Crystal	Space group	System	Theory	Remark	Result
Fm-3m BaO(100) on P-6m2 NbN(10-10)	-	-	ML-r²SCAN+rVV10	this method failed a lab check	interface separation energy 0.64 J m⁻²
Hf9N6O15P4S	P1, triclinic	substitutional C impurity at the N site (C_N)	ML-hybrid DFT (HSE06)	further charges may be stable	ε(0/+) − Ev 0.27 eV